Surrogate-model predictions

hexagonal Ru(0001) on top of orthorhombic NbB(001) by ML-r2SCAN+rVV10 => ideal work of separation (W_sep) 4.93 J m-2
cubic TaN(100) on top of tetragonal SrTiN₂(001) by ML-r2SCAN+rVV10 (remark: this method failed a lab check: work of separation) => ideal work of separation (W_sep) 0.89 J m-2
tetragonal Mo₅Ge₃(100) on top of tetragonal ZrSiS(001) by ML-r2SCAN+rVV10 => ideal work of separation (W_sep) 1.26 J m-2
monoclinic YTaO₄(010) on top of cubic NaCl(100) by ML-r2SCAN+rVV10 => ideal work of separation (W_sep) 0.44 J m-2
Al₃Sc(111) deposited on Ca-terminated CaTiO₃(010) (orthorhombic perovskite type) by ML-r2SCAN+rVV10 (remark: this method failed a lab check: a work of adhesion's change between two substrates) => separation work 1.12 J m-2
CaF2-type NiSi₂(110) on top of tetragonal Y₂BiO₂(101) by ML-r2SCAN+rVV10 => ideal work of separation (W_sep) 1.09 J m-2
tetragonal NbRu(101) on top of tetragonal MoO₂(100) by ML-r2SCAN+rVV10 => ideal work of separation (W_sep) 2.61 J m-2
L12 ScRh₃(100) on top of orthorhombic Bi₂SiO₅(100) by ML-r2SCAN+rVV10 (remark: this method failed a lab check: work of separation) => ideal work of separation (W_sep) 3.01 J m-2
marcasite-type NiSb₂(010) on top of orthorhombic YGe(010) by ML-r2SCAN+rVV10 => ideal work of separation (W_sep) 1.79 J m-2
P4/mmm FePt(100) on Fd-3m Bi2Ir2O7(111) by ML-r2SCAN+rVV10 => ideal work of separation (W_sep) 2.86 J m-2
P42/mnm MoO2(001) on R-3m Pt2Te3(0001) by ML-r2SCAN+rVV10 => ideal work of separation (W_sep) 0.79 J m-2
chalcopyrite-type ZnSnSb₂(110) on top of tetragonal CdZnTe₂(100) [zincblende (110)] by ML-r2SCAN+rVV10 => ideal work of separation (W_sep) 0.99 J m-2